Values estimated by a neural network for materials that may not exist (not calculations)

Calculations on a (001)-oriented Ca2P3Pt3 surface (No. 71) with an ML model of the study of adsorption in HSE06+D4 (starting from r²SCAN+rVV10's structures) yield an E_ads(H) from HSE06+D4 of -0.25 eV.
With ML-RPBE, we obtain for a (311)-oriented BCr6U2 surface (No. 225) a RPBE adsorption energy of CH3 of -0.01 eV.
Calculations on the (112) surface of Y3FeGe3 (C2/m) with ML-DFT (r2SCAN) yield a DFT-r2SCAN adsorption energy of atomic nitrogen of -1.42 eV.
With ML-RPBE, we obtain for the (102) surface of ScSrLaO (P4/nmm) a hydrogen adsorption energy calculated with the RPBE functional of -0.80 eV.
With an ML model of the study of adsorption in HSE06+D4 (starting from r²SCAN's structures), we obtain for the (118) surface of Al3Au5 (P-4m2) an E_ads(H) from HSE06+D4 of -0.20 eV.
Calculations on a (001)-oriented C4Sc3Si surface (No. 71) with ML-RPBE yield a hydrogen adsorption energy calculated with the RPBE functional of -0.46 eV.
Calculations on a (10-12)-oriented HIn2Se6Ta3 surface (No. 165) with an ML model of the study of adsorption in HSE06+D4 (starting from r²SCAN's structures) yield an E_ads(C) from HSE06+D4 of 3.61 eV.
With ML-DFT (r2SCAN), we obtain for a (100)-oriented CdLi2O4Ti surface (No. 121) a DFT-r2SCAN adsorption energy of atomic chlorine of -0.03 eV.
With ML-RPBE, we obtain for a (10-10)-oriented C2Fe3Zn surface (No. 194) an oxygen adsorption energy calculated with the RPBE functional of -0.20 eV.
With ML-RPBE, we obtain for the (001) surface of K2Cu4Bi2P (I-4m2) a hydrogen adsorption energy calculated with the RPBE functional of 0.35 eV.
Calculations on a (10-11)-oriented C3RhTa4Ti8 surface (No. 187) with ML-RPBE yield a carbon adsorption energy calculated with the RPBE functional of 0.50 eV.
With an ML model of the study of adsorption in HSE06 (starting from r²SCAN's structures), we obtain for the (210) surface of Ba2CdO3 (Pnma) an E_ad of Cl using HSE06 of -0.43 eV.
Calculations on a (21-30)-oriented Mo2Si3Zr3 surface (No. 193) with ML-BEEF-vdW, on RPBE's structures yield an adsorption energy ΔE_ads of OH calculated with the BEEF-vdW functional of -2.05 eV.
Calculations on a (331)-oriented InMgNi2 surface (No. 225) with an ML model of the study of adsorption in HSE06 (starting from r²SCAN's structures) yield an E_ad of H using HSE06 of -0.74 eV.
Calculations on a (10-10)-oriented AsHgRb surface (No. 194) with an ML model of the study of adsorption in HSE06 (starting from r²SCAN's structures) yield an E_ad of H using HSE06 of 0.35 eV.
With ML-DFT (r2SCAN), we obtain for the (011) surface of Ta6RhIr5 (Immm) a DFT-r2SCAN adsorption energy of atomic hydrogen of -0.85 eV.
With ML-DFT (r2SCAN), we obtain for a (11-1)-oriented C3Ge6Hf4Mo surface (No. 14) a DFT-r2SCAN adsorption energy of atomic fluorine of -1.84 eV.
With ML-BEEF-vdW, on RPBE's structures, we obtain for the (210) surface of Ca2ZrScSb4As4 (Cm) an adsorption energy ΔE_ads of CO calculated with the BEEF-vdW functional of -0.64 eV.
Calculations on a (31-1)-oriented CaCr2LiO8SrV surface (No. 12) with ML-DFT (r2SCAN) yield a *CO adsorption energy ΔE from r2SCAN of -1.06 eV.
Calculations on the (113) surface of Ba2TeSe (Pmmn) with ML-RPBE yield a hydrogen adsorption energy calculated with the RPBE functional of 1.38 eV.
With ML-RPBE, we obtain for a (0001)-oriented Bi4S surface (No. 166) a RPBE adsorption energy of OH of 0.68 eV.
Calculations on a (111)-oriented AlAsCa surface (No. 129) with an ML model of the study of adsorption in HSE06 (starting from r²SCAN's structures) yield an energy of adsorption of H2O from the Heyd–Scuseria–Ernzerhof (HSE06) functional of -0.73 eV.
With ML-DFT (r2SCAN), we obtain for a (100)-oriented In2Nb4Ta5 surface (No. 12) a *NH3 adsorption energy ΔE from r2SCAN of -1.13 eV.
Calculations on a (100)-oriented Cu3ScSi2 surface (No. 71) with ML-DFT (r2SCAN) yield a DFT-r2SCAN adsorption energy of atomic chlorine of -2.14 eV.
With an ML model of the study of adsorption in HSE06 (starting from r²SCAN's structures), we obtain for a (110)-oriented Mg3V surface (No. 225) an energy of adsorption of NH3 from the Heyd–Scuseria–Ernzerhof (HSE06) functional of -0.78 eV.
With an ML model of the study of adsorption in HSE06 (starting from r²SCAN's structures), we obtain for a (001)-oriented Fe26N9Zn8 surface (No. 38) an energy of adsorption of H2O from the Heyd–Scuseria–Ernzerhof (HSE06) functional of -0.52 eV.
With an ML model of the study of adsorption in HSE06 (starting from r²SCAN's structures), we obtain for the (100) surface of CdMg4Te4S (Imm2) an E_ad of H using HSE06 of 1.68 eV.
Calculations on a (101)-oriented Fe14N4NiPt surface (No. 123) with an ML model of the study of adsorption in HSE06+D4 (starting from r²SCAN's structures) yield an E_ads(Cl) from HSE06+D4 of -1.88 eV.
With ML-RPBE, we obtain for the (0001) surface of Ni5Fr2 (R-3m) a hydrogen adsorption energy calculated with the RPBE functional of -0.14 eV.
With an ML model of the study of adsorption in HSE06+D4 (starting from r²SCAN's structures), we obtain for the (001) surface of Y10AuP5S4 (P4/mmm) a CO adsorption energy (HSE06+D4) of -1.01 eV.
Calculations on the (100) surface of Sr2GaSi (P21/m) with an ML model of the study of adsorption in HSE06+D4 (starting from r²SCAN+rVV10's structures) yield a CO adsorption energy (HSE06+D4) of -1.38 eV.
Calculations on the (102) surface of YMg4Pd5 (P4/mmm) with an ML model of the study of adsorption in HSE06 (starting from r²SCAN's structures) yield an E_ad of O using HSE06 of -1.26 eV.